Properties predicted by machine learning for real and hypothetical materials (not first-principles results).

ML-r2SCAN predicts that tetragonal Co5 Hf4 Mg1 [#123] has a resistivity times mean free path along best axis of 15.6 ×10⁻¹⁶ Ω m².